Approximate values from a learned model for real and hypothetical materials

## Li2MgNpCl6 (R3)
ML-r²SCAN+rVV10 results
energy of formation: -2.17 eV/atom

## GeSeS (Cc), Se and Ge on each other's sites, charge: 0
ML-DFT (r2SCAN) results
energy to exchange two nearby atoms: 3.69 eV

## BaCe3Co16Ni14Bi16S4 (Cm)
ML-DFT (r2SCAN) results
shear modulus: 33.9 GPa

## melt-quenched amorphous Sr21.1Si19.4Sc2.6O43.3N13.7
ML-DFT (r2SCAN) results
remark: a learned potential made the glass
formation energy: -2.72 eV/atom

## amorphous Ag12Ge88
ML-DFT (r2SCAN) results
remark: a learned potential made the glass
static dielectric constant: 27.1

## melt-quenched amorphous Zr18.8Si16Mg5.2O30N30
ML-r²SCAN with HSE06's shift results
remark: a learned potential made the glass; this method failed a lab check
estimated Tauc gap: 3.51 eV

## (211)-oriented Hf4NiGa surface (P4/mcc)
ML-RPBE results
adsorption energy of H by RPBE: -0.95 eV

## (110)-oriented Na2HfTe3 surface (C2/c)
ML-r²SCAN+rVV10 results
ionization energy: 4.45 eV